Properties predicted by machine learning for known or invented materials (not calculations):

When a ZrSiSe contact to ML BiOI is calculated with ML-r2SCAN+rVV10 with HSE06 band edges (remark: this method failed a lab check), the electron Schottky barrier is 0.11 eV.
We ran ML-r2SCAN+rVV10 with HSE06 band edges on an In (101) contact to ML PtSe2 (remark: this method failed a lab check) and found that its electron Schottky barrier is 0.62 eV.
When monolayer arsenene on Pb(100) is calculated with ML-r2SCAN+rVV10 with HSE06 band edges (remark: this method failed a lab check), the electron Schottky barrier is 0.62 eV.
We ran ML-r2SCAN+rVV10 with HSE06 band edges on a PdBi2 contact to ML WSSe (S side down) (remark: this method failed a lab check) and found that its electron Schottky barrier is 0.26 eV.
When a Ta2Se contact to ML BiOBr is calculated with ML-r2SCAN+rVV10 with HSE06 band edges (remark: this method failed a lab check), the electron Schottky barrier is -0.41 eV.
When a Hf (0001) contact to ML BiOCl is calculated with ML-r2SCAN+rVV10 with HSE06 band edges (remark: this method failed a lab check), the electron Schottky barrier is 0.33 eV.
When a ZrTe2 contact to ML SnS is calculated with ML-r2SCAN+rVV10 with HSE06 band edges (remark: this method failed a lab check), the electron Schottky barrier is 1.76 eV.
When monolayer MoTe2 on NiSi2(111) is calculated with ML-r2SCAN+rVV10 with HSE06 band edges (remark: this method failed a lab check), the electron Schottky barrier is 0.61 eV.
When monolayer GaS on RhTe2 is calculated with ML-r2SCAN+rVV10 with HSE06 band edges (remark: this method failed a lab check), the electron Schottky barrier is 1.34 eV.
We ran ML-r2SCAN+rVV10 with HSE06 band edges on monolayer BiOBr on Re(0001) (remark: this method failed a lab check) and found that its electron Schottky barrier is -0.53 eV.
We ran ML-r2SCAN+rVV10 with HSE06 band edges on a Cd (10-10) contact to ML MoSSe (Se side down) (remark: this method failed a lab check) and found that its electron Schottky barrier is 0.68 eV.
We ran ML-r2SCAN+rVV10 with HSE06 band edges on monolayer WS2 on WSi2(110) (remark: this method failed a lab check) and found that its electron Schottky barrier is 0.52 eV.
When an In (001) contact to ML α-In2Se3 (tetrahedral In down) is calculated with ML-r2SCAN+rVV10 with HSE06 band edges (remark: this method failed a lab check), the electron Schottky barrier is 0.15 eV.
When a RhTe2 contact to ML Bi2Te3 is calculated with ML-r2SCAN+rVV10 with HSE06 band edges (remark: this method failed a lab check), the electron Schottky barrier is -0.23 eV.
When an Au (100) contact to ML WSSe (Se side down) is calculated with ML-r2SCAN+rVV10 with HSE06 band edges (remark: this method failed a lab check), the electron Schottky barrier is 1.14 eV.
We ran ML-r2SCAN+rVV10 with HSE06 band edges on an Al (100) contact to ML MoSSe (S side down) (remark: this method failed a lab check) and found that its electron Schottky barrier is 0.39 eV.
We ran ML-r2SCAN+rVV10 with HSE06 band edges on a Mo (111) contact to ML antimonene (remark: this method failed a lab check) and found that its electron Schottky barrier is 1.03 eV.
We ran ML-r2SCAN+rVV10 with HSE06 band edges on monolayer α-In2Se3 (tetrahedral In down) on NiSi2(110) (remark: this method failed a lab check) and found that its electron Schottky barrier is 0.57 eV.
When a Zn (0001) contact to ML ZrS3 is calculated with ML-r2SCAN+rVV10 with HSE06 band edges (remark: this method failed a lab check), the electron Schottky barrier is 0.09 eV.
We ran ML-r2SCAN+rVV10 with HSE06 band edges on monolayer PtTe2 on Re(0001) (remark: this method failed a lab check) and found that its electron Schottky barrier is 0.92 eV.
We ran ML-r2SCAN+rVV10 with HSE06 band edges on monolayer ZrS3 on PtTe (remark: this method failed a lab check) and found that its electron Schottky barrier is 0.26 eV.
We ran ML-r2SCAN+rVV10 with HSE06 band edges on monolayer MoSi2N4 on RuO2(110) (remark: this method failed a lab check) and found that its electron Schottky barrier is 1.49 eV.
When a NbC (100) contact to ML phosphorene is calculated with ML-r2SCAN+rVV10 with HSE06 band edges (remark: this method failed a lab check), the electron Schottky barrier is 0.17 eV.
When a ZrSiS contact to ML MoSSe (Se side down) is calculated with ML-r2SCAN+rVV10 with HSE06 band edges (remark: this method failed a lab check), the electron Schottky barrier is 1.25 eV.
We ran ML-r2SCAN+rVV10 with HSE06 band edges on an AuIn2 (111) contact to ML BiOBr (remark: this method failed a lab check) and found that its electron Schottky barrier is -0.41 eV.
When monolayer TiS3 on PtTe is calculated with ML-r2SCAN+rVV10 with HSE06 band edges (remark: this method failed a lab check), the electron Schottky barrier is 0.36 eV.
When monolayer MoSSe (Se side down) on ZrSiTe is calculated with ML-r2SCAN+rVV10 with HSE06 band edges (remark: this method failed a lab check), the electron Schottky barrier is 1.32 eV.
We ran ML-r2SCAN+rVV10 with HSE06 band edges on monolayer Bi2Te3 on Rh(111) (remark: this method failed a lab check) and found that its electron Schottky barrier is -0.59 eV.
We ran ML-r2SCAN+rVV10 with HSE06 band edges on a ZrTe2 contact to ML ZrSe3 (remark: this method failed a lab check) and found that its electron Schottky barrier is 0.45 eV.
We ran ML-r2SCAN+rVV10 with HSE06 band edges on a Td-WTe2 contact to ML Sb2Te3 (remark: this method failed a lab check) and found that its electron Schottky barrier is 0.29 eV.
When monolayer BiOCl on VTe2 is calculated with ML-r2SCAN+rVV10 with HSE06 band edges (remark: this method failed a lab check), the electron Schottky barrier is 0.18 eV.
We ran ML-r2SCAN+rVV10 with HSE06 band edges on a Sb (01-12) contact to ML ZrSe3 (remark: this method failed a lab check) and found that its electron Schottky barrier is 0.42 eV.